Surrogate-model predictions

estimated r²SCAN+rVV10 predicts that a TaIrTe₄(001) [Pmn2₁]/Sb₂Te(0001) [P3̄m1] stack has a W_sep of 0.31 J/m². estimated r²SCAN+rVV10 predicts that a HgPo(100) [Fm3̄m]/VB₂(101̄2) [P6/mmm] stack has a W_sep of 2.2 J/m². estimated r²SCAN+rVV10 gives a Ni₃C(011̄2) [R3̄c]/SrCl₂(110) [Fm3̄m] stack (remark: this method failed a lab check: work of separation) a W_sep of 0.92 J/m². estimated r²SCAN+rVV10 gives a CoGa(110) [Pm3̄m]/Gd₂BiO₂(101) [I4/mmm] stack a W_sep of 1.26 J/m². estimated r²SCAN+rVV10 predicts that Pm-3m HfRu(110) on P63/mmc MoSe2(0001) (remark: this method failed a lab check: work of separation) has a W_sep of 1.36 J/m². estimated r²SCAN+rVV10 predicts that R-3m Sb(0001) on P63/mmc Ti(10-10) has a W_sep of 2.76 J/m². estimated r²SCAN+rVV10 predicts that a Ni₃Si(110) [Pm3̄m]/NiSi₂(111) [Fm3̄m] stack has a W_sep of 4.72 J/m². estimated r²SCAN+rVV10 predicts that the Hf-ended orthorhombic perovskite-structured SrHfO₃(010)–Ce(001) interface (remark: this method failed a lab check: a work of adhesion's change between two substrates) has a W_sep of 1.75 J/m². estimated r²SCAN+rVV10 gives P6422 TaSi2(0001) on P63/mmc Re(0001) a W_sep of 5.69 J/m². estimated r²SCAN+rVV10 predicts that a FePd(101) [P4/mmm]/CoSn₂(110) [I4/mcm] stack has a W_sep of 2.88 J/m². estimated r²SCAN+rVV10 predicts that a CoSi(100) [P2₁3]/CuAu(001) [P4/mmm] stack has a W_sep of 3.36 J/m². estimated r²SCAN+rVV10 predicts that Im-3m Na(111) on P63/mmc Ru(0001) has a W_sep of 1.6 J/m². estimated r²SCAN+rVV10 gives a LiPd(101̄0) [P6̄m2]/PbS(110) [Fm3̄m] stack (remark: this method failed a lab check: work of separation) a W_sep of 1.7 J/m². estimated r²SCAN+rVV10 gives an AuSn(101̄0) [P6₃/mmc]/GaAs(100) [F4̄3m] stack (remark: this method failed a lab check: work of separation) a W_sep of 1.34 J/m². estimated r²SCAN+rVV10 predicts that a Pt(111) [Fm3̄m]/Zr₂Si(101) [I4/mcm] stack has a W_sep of 5.25 J/m². estimated r²SCAN+rVV10 gives a Pt(111) [Fm3̄m]/Nb₃Te₄(101̄0) [P6₃/m] stack a W_sep of 2.16 J/m². estimated r²SCAN+rVV10 predicts that a Co₂Al₉(001) [P2₁/c]/Si(100) [Fd3̄m] stack (remark: this method failed a lab check: work of separation) has a W_sep of 2.77 J/m². estimated r²SCAN+rVV10 gives Pm-3m MgPd(110) on Cmcm LaRh(010) a W_sep of 1.7 J/m². estimated r²SCAN+rVV10 gives R-3m KDyS2(10-11) on P-3m1 CaZn2As2(0001) a W_sep of 0.5 J/m². estimated r²SCAN+rVV10 gives a Pt₃Ge(112) [I4/mcm]/GaN(112̄0) [P6₃mc] stack (remark: this method failed a lab check: work of separation) a W_sep of 2.14 J/m². estimated r²SCAN+rVV10 predicts that a NdRhO₃(100) [Pnma]/Ba₂TiO₄(101̄) [P2₁/c] stack has a W_sep of 1.88 J/m². estimated r²SCAN+rVV10 predicts that Fm-3m TiN(100) on Fm-3m SnF3(110) (remark: this method failed a lab check: work of separation) has a W_sep of 1.94 J/m². estimated r²SCAN+rVV10 predicts that a Pd₃Sn(111) [Pm3̄m]/TaO₂(100) [P4₂/mnm] stack has a W_sep of 1.42 J/m². estimated r²SCAN+rVV10 predicts that Pm-3m LaMg(111) on P-3m1 MgI2(0001) (remark: this method failed a lab check: work of separation) has a W_sep of 0.38 J/m².